Output of a DFT surrogate for materials that may not exist (not first-principles results)

ML-r2SCAN run on NiPd13 (C2/m), neutral Ni vacancy, Ni-rich finished: defect formation energy = 1.2 eV